Estimates for ideal, clean interfaces

Fm-3m RbCl(110) on F-43m Li2AgSb(110) | ML-predicted r2SCAN+rVV10 | work of separation: 0.58 J/m²
NiSb(101̄1)/SiS₂(010) interface | ML-predicted r2SCAN+rVV10 (remark: this method failed a lab check: work of separation) | work of separation: 0.7 J/m²
TiH₂(101)/BaO(100) interface | ML-predicted r2SCAN+rVV10 (remark: this method failed a lab check: work of separation) | work of separation: 0.6 J/m²
YGe(001)/FePt(001) interface | ML-predicted r2SCAN+rVV10 | work of separation: 3.23 J/m²
Tc(0001)/NbGa₃(101) interface | ML-predicted r2SCAN+rVV10 | work of separation: 3.99 J/m²
Ca(001) on SrMoO3(110) (cubic perovskite structure) | ML-predicted r2SCAN+rVV10 (remark: this method has passed no lab check, and failed one on pairs that react) | work of separation: 1.68 J/m²
Na₃P(0001)/BaMg₂Sb₂(0001) interface | ML-predicted r2SCAN+rVV10 | work of separation: 1.27 J/m²
PtGe₂(110)/Ba₂MgWO₆(110) interface | ML-predicted r2SCAN+rVV10 (remark: this method failed a lab check: work of separation) | work of separation: 1.47 J/m²
TaN(101̄0) (P6̄2m)/BeSe(110) interface | ML-predicted r2SCAN+rVV10 (remark: this method failed a lab check: work of separation) | work of separation: 2.62 J/m²
R-3 CaSnO3(01-12) on P-3m1 Hf2N2S(0001) | ML-predicted r2SCAN+rVV10 | work of separation: 1.69 J/m²
FeSe₂(010)/Tl₂PtCl₆(110) interface | ML-predicted r2SCAN+rVV10 | work of separation: 0.63 J/m²
NiO(100)/GdTaO₄(001) interface | ML-predicted r2SCAN+rVV10 | work of separation: 1.02 J/m²
NbSb₂(001)/V₂C(111) interface | ML-predicted r2SCAN+rVV10 | work of separation: 3.44 J/m²
TiIr₃(100)/ZrSi(010) interface | ML-predicted r2SCAN+rVV10 | work of separation: 6.54 J/m²
TmIn₃(110)/Lu₂Si₂O₇(010) interface | ML-predicted r2SCAN+rVV10 (remark: this method failed a lab check: work of separation) | work of separation: 1.43 J/m²
BiOCl(001)/CaI₂(0001) interface | ML-predicted r2SCAN+rVV10 | work of separation: 0.19 J/m²
P63/mmc TaS2(0001) on P6/mmm YCu5(0001) | ML-predicted r2SCAN+rVV10 | work of separation: 2.22 J/m²
ZrRu(110)/PtGe(011) interface | ML-predicted r2SCAN+rVV10 | work of separation: 3.17 J/m²
PtCoO₂(0001)/SrMg₂Bi₂(0001) interface | ML-predicted r2SCAN+rVV10 (remark: this method failed a lab check: work of separation) | work of separation: 3.07 J/m²
RuAl(100)/BaO₂(001) interface | ML-predicted r2SCAN+rVV10 (remark: this method failed a lab check: work of separation) | work of separation: 3.55 J/m²
P63/mmc MoSe2(0001) on Pnma NdBO3(011) | ML-predicted r2SCAN+rVV10 | work of separation: 0.4 J/m²
Hf(0001)/Ru₂Si(010) interface | ML-predicted r2SCAN+rVV10 | work of separation: 5.15 J/m²
IrO₂(100)/Cs₂P₃(111) interface | ML-predicted r2SCAN+rVV10 (remark: this method failed a lab check: work of separation) | work of separation: 1.07 J/m²
Zr₃AlN(001)/Ti₂AlN(101̄0) interface | ML-predicted r2SCAN+rVV10 | work of separation: 2.22 J/m²
GaP(111)B/AgCuS(001) interface | ML-predicted r2SCAN+rVV10 | work of separation: 2.11 J/m²
ZnO(101̄0)/K₂HgO₂(001) interface | ML-predicted r2SCAN+rVV10 | work of separation: 0.45 J/m²
Ni₂Si(001)/LaRu₂(111) interface | ML-predicted r2SCAN+rVV10 | work of separation: 3.21 J/m²
MnPt(110)/V₂AlC(101̄0) interface | ML-predicted r2SCAN+rVV10 | work of separation: 2.74 J/m²
Os(0001) on TiO2(101) (anatase structure) | ML-predicted r2SCAN+rVV10 (remark: this method failed a lab check: a work of adhesion's change between two substrates) | work of separation: 1.23 J/m²
TlF(001)/SiS₂(100) interface | ML-predicted r2SCAN+rVV10 | work of separation: 0.15 J/m²
NdMg₂(111)/TiIr₃(111) interface | ML-predicted r2SCAN+rVV10 | work of separation: 3.4 J/m²
Pt₃Sn(111)/Ti-terminated CaTiO₃(010) (orthorhombic perovskite type) interface | ML-predicted r2SCAN+rVV10 (remark: this method failed a lab check: a work of adhesion's change between two substrates) | work of separation: 1.27 J/m²